| formula | space group | system | functional | remark | result |
|---|---|---|---|---|---|
| Pt2V3 | P-3m1 | (01-12) surface | an ML model of the study of adsorption in HSE06+D4 (starting from r2SCAN's structures) | - | chlorine adsorption energy E_ads at the HSE06-D4 level -2.35 eV |
| intermetallic Mn3Pd4In | No. 51 | (2 2 1) surface plane | ML-DFT-r2SCAN | - | γ_surf 1.41 J/m² |
| Y4Ta8CuC3 | P4mm | - | ML-DFT-r2SCAN | - | incompressibility 133 GPa |
| intermetallic Zr5Ir3Au7 | No. 44 | - | ML-DFT-r2SCAN | - | ΔEf -0.69 eV/atom |
| ThNI | P4/nmm | at 300 K | ML-r2SCAN+rVV10 | - | κ_lat without phonon-isotope scattering 8.6 W/m·K |
| B-doped Ni at 450 K | - | - | ML-DFT-r2SCAN | - | free energy of grain boundary segregation -1.63 eV |
| amorphous Si41As19Te40 | - | - | ML-r2SCAN+rVV10 | a learned potential made the glass | modulus of elasticity 28.2 GPa |
| antiperovskite Sr3BiN(100) deposited on orthorhombic Sr2SnS4(100) | - | - | ML-r2SCAN+rVV10 | this method failed a lab check | work of interfacial separation 1.32 J/m² |
| ordered MgTe0.5Se0.5 | No. 8 | Pd-for-Se substitution, at the defect's most favorable μ limit | ML-r2SCAN+rVV10 with HSE06 band edges | further charges may be stable | formation energy with the Fermi level at midgap 2.13 eV |
| Ba4Bi5As2 (barium bismuth arsenide) | No. 10 | (1 0 0) surface plane | ML-r2SCAN+rVV10 | - | γ_surf 0.48 J/m² |
| HfRu/InAs(100) Schottky junction | - | - | ML-DFT-r2SCAN | - | interface energy per unit area 0.82 J/m² |
| Mo3Si/AlGaSb2(001) Schottky junction | - | - | ML-DFT-r2SCAN | - | interface energy per unit area 1.48 J/m² |
| 1L Bi2Te3 supported on ZrSiTe | - | - | ML-r2SCAN+rVV10 | - | ideal work of separation (unrelaxed) 0.27 J/m² |
| C20H10Cl2F2O2 | No. 2 | - | ML-r2SCAN+rVV10 | - | me* 4.7 m_0 |
| intermetallic LaGd3Rh2 | No. 123 | (1 1 0) surface plane | ML-DFT-r2SCAN | - | vacuum work function 3.04 eV |
| K2OsO2Br4 | I4/mmm | (101) surface | ML-r2SCAN+rVV10 | - | VBM depth below vacuum 6.03 eV |
| crystalline Ru3Nb on amorphous Al2O3 | - | - | ML-DFT-r2SCAN | a learned potential made the glass; this method failed a lab check | WF_eff 4.53 eV |
| 1T'-MoTe2(001)/trigonal TiS2(0001) | - | - | ML-r2SCAN+rVV10 with HSE06 band edges | this method failed a lab check | Schottky barrier height for electrons 0.24 eV |
| β-AlIn0.25Ga0.75O3/β-AlIn0.5Ga0.5O3 on β-Ga2O3(−201) | - | - | an ML model of a dielectric-dependent hybrid + SOC | this method failed a lab check | conduction band offset (β-AlIn0.5Ga0.5O3 relative to β-AlIn0.25Ga0.75O3) -0.33 eV |
| Be4Se3S | Pmn21 | (121) surface | ML-RPBE | - | RPBE adsorption energy of CO -0.55 eV |
| orthorhombic YF3(010) deposited on cubic Gd3Ga5O12(110) | - | - | ML-r2SCAN+rVV10 | this method failed a lab check | work of interfacial separation 1.23 J/m² |
| Y3InS | Pm-3m | (110) surface | ML-DFT-r2SCAN | - | vacuum work function 2.73 eV |
| (C12H14N2)Cl2 | No. 2 | - | ML-r2SCAN+rVV10 | - | estimated electronic band gap 2.97 eV |
| intermetallic Ta2CoRhSn2 | No. 6 | - | ML-GW (G0W0@r2SCAN) | - | estimated electronic band gap 1.10 eV |